Every entry in this file is a machine-learned estimate of what the listed functional would return, not a calculated or measured result. Some random noise has been added.

In estimated r2SCAN+rVV10, the relaxed interfacial work of separation associated with TiSi(110) (FeB structure) covered first with 0.62 ML of B and then with Au(001) (remark: this method has passed no lab check, and failed one on pairs that react) is 2.11 J/m2.
Modelling the In(101)/rutile-type RuO2(110) stack with 4.1 atoms of C per square nanometre between the layers (remark: not checked against measurements) with estimated r2SCAN, one finds that the relaxed separation work (lower of the values for leaving the impurity on the film or on the substrate) is 0.5 J/m².
For reference, the estimated r2SCAN+rVV10 work of adhesion (energy per area to part the interface into relaxed surfaces, leaving the impurity where the energy is lower) for Rh(111) on olivine-type BeAl2O4(100) with a sheet density of 1.3e15 Al atoms per cm² trapped beneath the film (remark: this method failed a lab check: a work of adhesion's change between two substrates) is 1.9 J/m².
The value we adopt for the estimated r2SCAN+rVV10 relaxed work of adhesion of AgMg(110) on aluminium diboride-type ScB2(10-11) with Cl at 11.9 atoms per nm² between them (remark: this method has passed no lab check, and failed one on pairs that react) is 1.2 J/m².
Note that the estimated r2SCAN relaxed work of separation (impurity left on the energetically preferred surface) for an overlayer of Ag(001) on Ta-ended Ta2B(001) (CuAl2 structure) with 3/4 ML of O at the buried interface (remark: not checked against measurements) is 0.57 J/m2.
For a system consisting of Pt(111) deposited over H at a coverage of 0.82 ML on corundum-type Al2O3(11-20) (remark: not checked against measurements), the estimated r2SCAN work of separation (relaxed separated slabs minus the joined interface, per unit area, with the impurity on its preferred side) is 0.1 J/m2.
Estimated r2SCAN predicts the separation energy per unit area (after relaxation, impurity kept on the side that minimizes the energy) for Os(0001) on caesium chloride-type RuSi(110) with B impurities at 3.6e14 cm⁻² trapped beneath the film (remark: not checked against measurements) to be 3.5 J/m2.
For a system consisting of the interface between Mo(110) and X1 oxyorthosilicate-type La2SiO5(-101) containing H at 9.0 atoms per nm² (remark: not checked against measurements), the estimated r2SCAN interfacial work of separation is 0.23 J/m2.
Next is Pd(001) on Al2O3(11-20) (corundum structure) with Zr at a coverage of 3/4 ML trapped beneath the film (remark: this method failed a lab check: a work of adhesion's change between two substrates), where estimated r2SCAN+rVV10 puts the work of separation (relaxed separated slabs minus the joined interface, per unit area, with the impurity on its preferred side) at 2.7 J/m².
The estimated r2SCAN+rVV10 functional places the relaxed separation energy per unit area for the V(110)/ZrO2(110) (polar orthorhombic hafnia structure) boundary decorated with O at an areal density of 2.7 nm^-2 (remark: this method failed a lab check: a work of adhesion's change between two substrates) at 2.3 J/m2.
In estimated r2SCAN+rVV10, the work of separation (relaxed, with the impurity staying on whichever surface gives the lower energy) associated with Pt3Sn(111) on PbO(001) (litharge structure) with a sheet density of 3.2e14 B atoms per cm² trapped beneath the film (remark: this method failed a lab check: a work of adhesion's change between two substrates) is 0.7 J/m².
Entry for Bi(0001)/Ta2Si(101) (CuAl2 structure) with 7.4e14 atoms/cm² of F between film and substrate (remark: not checked against measurements): estimated r2SCAN relaxed adhesion energy (work per area to split the interface, minimized over which surface keeps the impurity) = 0.0 J/m2.
With the estimated r2SCAN functional, the relaxed separation work for the interface between Ta(110) and scheelite-type LiYF4(101) containing N at a coverage of 0.83 ML (remark: not checked against measurements) works out to 0.3 J/m².
The estimated r2SCAN+rVV10 prediction for the relaxed film-substrate work of separation of Ag(111) bonded to HfO2(001) (baddeleyite structure) with 5.7e14 atoms/cm² of S in between (remark: this method failed a lab check: a work of adhesion's change between two substrates) is 0.4 J/m2.
